Within ML-r²SCAN+rVV10 with HSE06 band edges, the 1L-PdS2/TaN (110) interface (remark: this method failed a lab check) is found to have an electron barrier of 1.2 eV.
Within ML-HSE06, C on As's site in ZnAs in Pbca (remark: further charges may be stable) is found to have a transition level above valence band (0/-1) of 0.0 eV.
Within ML-HSE06, Y2BiTeO8 in P4mm is found to have an estimated band gap of 0.0 eV.
the amorphous CuO/1L-MoTe2 heterojunction was studied in ML-r²SCAN with hybrid band edges (remark: a learned potential made the glass; this method failed a lab check), where its electron barrier equals 0.6 eV.